ML-r2SCAN predicts that a neutral Sc vacancy in Sc7Ru6Zn8 (P6/m) has a total magnetic moment difference (cell with one vacancy minus perfect cell) of 0.02 μ_B.